Machine-learning estimates, not calculations

Crystal; Method; Remark; Work of separation [J/m²]
Ti(0001)/NbC(001) interface; ML-predicted r2SCAN+rVV10; this method has passed no lab check, and failed one on pairs that react; 4.1